Every entry in this file is a machine-learned estimate of what the listed functional would return, not a calculated or measured result. Some random noise has been added.

As for Sn on a host lattice site and C at an interstitial site in adjacent positions in the Ge lattice, the association energy (energy released on pairing, with all species neutral) with ML-predicted HSE06 comes out at about 0.29 eV.
Property: neutral binding energy (referenced to the two isolated neutral defects, positive if pairing is favoured); system: a defect pair in SiGe with the Zr_Si substitutional defect next to Re substituting for Ge; ML-predicted HSE06 value: about 1.4 eV.
With the ML-predicted HSE06 functional, the pair binding energy (energy of the isolated neutral defects minus that of the neutral pair) for a complex of one Li atom in place of a host Ge atom and La on a host lattice site at nearest-neighbour separation in Ge works out to 2.6 eV.
For Ni occupying one Si site next to a single Ag atom replacing Ge in SiGe, the neutral-pair binding energy (positive when the pair is more stable than its separate neutral parts) expected from ML-predicted HSE06 is 0.30 eV.
For interstitial Ta attached to a vacancy whose nearest neighbours include one Te in germanium, we find the ML-predicted HSE06 incremental binding energy (separate cluster and interstitial minus the combined complex, all neutral) to be 3.1 eV.
The ML-predicted HSE06 number for the pair stabilization energy (energy saved by combining two neutral defects into a neutral complex) of the 1NN complex of an extra Sc atom between lattice sites with Na substituting for Ge in SiGe, ordered as zinc blende (the real alloy is random) is 3.0 eV.
The short answer is that the ML-predicted HSE06 pairing energy (isolated neutral defects minus neutral pair, positive if bound) for Mg occupying one Si site and an interstitial B atom on neighbouring sites in SiGe is 2.1 eV.
For reference, the ML-predicted HSE06 neutral-state binding energy for substitutional Cr on the Ge site immediately neighbouring O at a site normally held by Si in SiGe, ordered as zinc blende (the real alloy is random) is 2.4 eV.
For the Mg_Si substitutional defect as a nearest neighbour of substitutional Sn on the Si site in SiGe, the pairing energy (isolated neutral defects minus neutral pair, positive if bound) at the ML-predicted HSE06 level of theory is -0.1 eV.
ML-predicted HSE06 total binding energy for the vacancy-dopant cluster Sn2As2V in germanium (remark: all defects neutral): about 4.3 eV.
In ML-predicted HSE06, the pairing energy (isolated neutral defects minus neutral pair, positive if bound) associated with the N-on-Ge substitution adjacent to the Mn_i defect in SiGe, ordered as zinc blende (the real alloy is random) is about 2.4 eV.
The ML-predicted HSE06 neutral binding energy (referenced to the two isolated neutral defects, positive if pairing is favoured) for Na at a site normally held by Ge and an interstitial H atom in adjacent positions in the SiGe, ordered as zinc blende (the real alloy is random) lattice is 2.9 eV.
Next is Cr occupying one Ge site adjacent to Mn occupying one Ge site in germanium, where ML-predicted HSE06 puts the neutral-pair binding energy at 1.9 eV.
